monoclinic gadolinium tungstate (space group C2/c) was studied in ML-r²SCAN, quasi-harmonic to first order, where its r²SCAN orientation-averaged coefficient of linear thermal expansion at 300 K equals 7.4 ppm/K.

Within ML-r²SCANh, MnZr4(PO4)6 (space group R-3) is found to have a static k value of 9.6.